Surrogate-model predictions

Compound & Space group & System & Theory & Remark & Result \\
\hline
2H-WS2 & P63/mmc & complex of interstitial F and one W atom in an interstitial position at nearest-neighbour separation & ML-estimated HSE06 & - & binding energy evaluated at the conduction band's bottom 0.02 eV \\
ZnO & P63mc & lanthanum migration by the vacancy mechanism, wurtzite, on Zn's site, paired with a vacancy of Zn, charge -1 & ML-HSE06 & - & migration barrier 1.81 eV \\
zinc-blende CdTe & F-43m & nearest-neighbor pair of substitutional F on the Te sublattice and substitutional Be on the Cd sublattice & ML-HSE06 & - & complex binding energy, Be_Cd(0) + F_Te(-1) → Be_Cd–F_Te(-1) 0.12 eV \\
zinc-blende SiGe & F-43m & Sn_Ge substitutional defect as a nearest neighbour of a vacancy left by a missing Ge atom, an ordered alloy & ML-estimated HSE06 & shallow levels aren't counted & -1/-2 level, VBM-referenced 0.72 eV \\